In place of calculations or measurements, all entries below give a machine-learned model's estimate of what the named method would yield. Some random noise has been added.

With exchange and correlation described by ML-predicted r2SCAN+rVV10, the work of separation (relaxed separated slabs minus the joined interface, per unit area, with the impurity on its preferred side) for the Au(111)/B-terminated TiB$_2$(0001) (aluminium diboride type) junction incorporating sulfur impurities at 1.1e15 cm⁻² (remark: this method has passed no lab check, and failed one on pairs that react) is 0.4 J/m2.
Note that the ML-predicted r2SCAN+rVV10 work of separation for a film of Nb(110) on V$_2$C(111) (ζ-Fe2N type) with sulfur at 7.8 atoms per nm² at the interface (remark: this method has passed no lab check, and failed one on pairs that react) is 2.33 J/m2.
The ML-predicted r2SCAN+rVV10 number for the relaxed interfacial work of separation of the Na(110)/TiSi$_2$(001) (C54 structure) stack with 9.2e14 atoms/cm² of fluorine between the layers (remark: this method has passed no lab check, and failed one on pairs that react) is 0.7 J/m2.
When the Mo(110)/Ta$_3$N$_5$(110) (pseudobrookite type) junction incorporating 10.7 sulfur atoms per square nanometre (remark: not checked against measurements) is treated with ML-predicted r²SCAN, the relaxed work of adhesion is about 0.1 J/m2.
If ML-predicted r2SCAN+rVV10 is used for the Al(001)/TiSi$_2$(001) (C49 structure) junction incorporating 9.5 atoms of boron per square nanometre (remark: this method has passed no lab check, and failed one on pairs that react), the resulting work of separation after relaxation is 2.16 J/m2.
Applied to Al$_3$Sc(111) on MgF$_2$(110) (rutile type) with 0.88 ML of hydrogen where the two meet (remark: not checked against measurements), ML-predicted r²SCAN gives the impurity-modified work of separation as 0.29 J/m2.
Property: relaxed work of separation (impurity left on the energetically preferred surface); system: Ta$_2$C(01$\bar{1}$2) (anti-CdI2 type) coated with Os(0001), with 0.21 ML of chlorine at the boundary (remark: this method has passed no lab check, and failed one on pairs that react); ML-predicted r2SCAN+rVV10 value: about 2.31 J/m2.
